A fitted model's guesses for materials that may not exist

When BaCaS2 (space group P63/mmc) is calculated with ML-r²SCAN+rVV10 shifted to the HSE06 gap, the efficiency of an ideal solar cell 0.5 μm thick by direct absorption is 0.9 %.
When Fr2HgPo2 (space group C2/m) is calculated with ML-r²SCAN+rVV10 shifted to the HSE06 gap, the efficiency of an ideal solar cell 0.5 μm thick by direct absorption is 16.7 %.
When KCdCrCl6 (space group P-31c) is calculated with ML-r²SCAN+U+rVV10 shifted to the HSE06 gap, the efficiency of an ideal solar cell 0.5 μm thick by direct absorption is 0.0 %.
We ran ML-r²SCAN shifted to the HSE06 gap on TlOs(VO4)2 (space group C2/m) and found that its efficiency of an ideal solar cell 0.5 μm thick by direct absorption is 25.4 %.
When RbMgLiCl6 (space group C2) is calculated with ML-r²SCAN+U+rVV10 shifted to the HSE06 gap, the efficiency of an ideal solar cell 0.5 μm thick by direct absorption is 0.0 %.
We ran ML-r²SCAN shifted to the HSE06 gap on Fr7KLi12Ga4O16 (space group C2) and found that its efficiency of an ideal solar cell 0.5 μm thick by direct absorption is 0.0 %.
We ran ML-r²SCAN+U shifted to the HSE06 gap on Rb7BaSr7U7Cu6O32 (space group P1) and found that its efficiency of an ideal solar cell 0.5 μm thick by direct absorption is 10.1 %.
When LaLuTe3 (space group Pnma) is calculated with ML-r²SCAN+rVV10 shifted to the HSE06 gap, the efficiency of an ideal solar cell 0.5 μm thick by direct absorption is 13.1 %.
We ran ML-r²SCAN+U shifted to the HSE06 gap on SrMgNi(AsO4)2 (space group P-1) and found that its efficiency of an ideal solar cell 0.5 μm thick by direct absorption is 0.0 %.
When K6OI2F2 (space group C2/m) is calculated with ML-r²SCAN+rVV10 shifted to the HSE06 gap, the efficiency of an ideal solar cell 0.5 μm thick by direct absorption is 1.6 %.
We ran ML-r²SCAN+rVV10 shifted to the HSE06 gap on SrZnSiS4 (space group Fdd2) and found that its efficiency of an ideal solar cell 0.5 μm thick by direct absorption is 0.0 %.
We ran ML-r²SCAN+rVV10 shifted to the HSE06 gap on Na2SbBr5 (space group P-1) and found that its efficiency of an ideal solar cell 0.5 μm thick by direct absorption is 1.4 %.
We ran ML-r²SCAN shifted to the HSE06 gap on MgCdTi2O6 (space group C2/c) and found that its efficiency of an ideal solar cell 0.5 μm thick by direct absorption is 0.1 %.
When PbBiSbO4 (space group Imma) is calculated with ML-r²SCAN+U shifted to the HSE06 gap, the efficiency of an ideal solar cell 0.5 μm thick by direct absorption is 6.8 %.
We ran ML-r²SCAN shifted to the HSE06 gap on KCdAl3O6 (space group C2/c) and found that its efficiency of an ideal solar cell 0.5 μm thick by direct absorption is 0.0 %.
When Ba6SeS5 (space group C2/m) is calculated with ML-r²SCAN+rVV10 shifted to the HSE06 gap, the efficiency of an ideal solar cell 0.5 μm thick by direct absorption is 2.5 %.
When Cs2NaGdP2 (space group Ibam) is calculated with ML-r²SCAN+rVV10 shifted to the HSE06 gap, the efficiency of an ideal solar cell 0.5 μm thick by direct absorption is 15.0 %.
When TlRbPdSe2 (space group Imm2) is calculated with ML-r²SCAN+rVV10 shifted to the HSE06 gap, the efficiency of an ideal solar cell 0.5 μm thick by direct absorption is 14.6 %.
We ran ML-r²SCAN+U shifted to the HSE06 gap on TlAu(SO4)2 (space group C2/m) and found that its efficiency of an ideal solar cell 0.5 μm thick by direct absorption is 1.6 %.
When sodium hexafluoroscandate (space group Fmmm) is calculated with ML-r²SCAN shifted to the HSE06 gap, the efficiency of an ideal solar cell 0.5 μm thick by direct absorption is 0.0 %.
When CsCo(CO3)2 (space group P-1) is calculated with ML-r²SCAN+U shifted to the HSE06 gap, the efficiency of an ideal solar cell 0.5 μm thick by direct absorption is 2.8 %.
When K4NaLi3Mn4Se8 (space group I-4m2) is calculated with ML-r²SCAN shifted to the HSE06 gap, the efficiency of an ideal solar cell 0.5 μm thick by direct absorption is 1.5 %.
We ran ML-r²SCAN shifted to the HSE06 gap on AgSc3O6 (space group P2/m) and found that its efficiency of an ideal solar cell 0.5 μm thick by direct absorption is 12.5 %.
When Ba3AsP (space group Cmmm) is calculated with ML-r²SCAN+rVV10 shifted to the HSE06 gap, the efficiency of an ideal solar cell 0.5 μm thick by direct absorption is 18.5 %.